Learned estimates of DFT results for real and hypothetical materials (not simulated directly)

lithium copper sulfide (Li3CuS2) (Ibam), migration of the Cu vacancy, ion charge: 2, path: the easiest by ML-HSE06 on a learned potential's paths → E_mig 0.91 eV
amorphous PdLuN (atomic ratio Pd:Lu:N = 48:5:47) by ML-r2SCAN (remark: a learned potential made the glass; the modulus is about 15% above a fully relaxed glass's) → Young's modulus 70 GPa
AsH10C9NO8 (Ama2) by ML-r2SCAN+rVV10 → m_h* 5.7 m₀
Sr (P63/mmc), single gallium impurity atom by ML-r2SCAN → heat of solution ΔH_sol from the pure element -0.23 eV
strontium aluminum oxide (SrAl4O7) (C2/c), Li on the Sr site by ML-DD-RSH-CAM (remark: further charges may be stable) → E(0/1+) - E_VBM 0.76 eV
amorphous Ti55Mg45 oxide by ML-r2SCAN with HSE06's shift (remark: a learned potential made the glass; this method failed a lab check) → estimated E_Tauc 4.28 eV
Cd2Si2AsP3 (C2), Li on the Cd site by ML-HSE06 (remark: further charges may be stable) → E(1-/0) - E_VBM 0.01 eV
copper nickel fluoride (Cu2NiF8) (P21/c) by ML-r2SCAN+U → formation enthalpy -1.71 eV per atom